A fitted model's guesses for real and hypothetical materials (not simulated directly):

Task: estimate the ML-r²SCAN+U result for the aluminum molybdenum oxide AlMo3O6 [C2/m, no. 12].
Answer: site magnetic moment (max.) 1.3 μ_B